Estimates, from a fitted model

# ML-estimated total thermal conductivity [W/(m K)]; ML-estimated volume per atom [Å^3]; ML-estimated heat of formation [eV per atom]
Yb1.76Sc0.24Si2O7 | 4.11, 12.4, -3.49
O4 Sr2 Zr1 [I4/mmm, #139] | 2.93, 15.1, -3.51
Ge2 Nd1 Os2 [I4/mmm, #139] | 17.0, 18.1, -0.50
Bi3 Pt1 S2 Te6 Tl3 | 0.484, 30, -0.29
Ga0.01Ge0.99 | 17.3, 23, 0.00
CdBr | 1.11, 29, -0.80
RbInTe2 [I4/mcm] | 0.91, 36, -0.82
Cs1 F3 Zn1 | 2.01, 17.1, -2.86
Cu3NbS3.75Se0.25 | 3.34, 20, -0.71
Zn0.68Mg0.32Se | 4.20, 24, -1.07
CuCr0.79Sn1.21S4 | 1.23, 19.2, -0.62
Tl5AgGe2S7 | 0.385, 26, -0.42
Ba2 Fe1 Sm4 Te9 | 0.59, 33, -1.56
Ca5 N5 Ta1 | 3.26, 16.4, -1.24
NbCoSn0.2Sb0.8 [F-43m, #216] | 6.8, 17.2, -0.33
Cu3NbS3.76Se0.24 | 3.37, 20, -0.71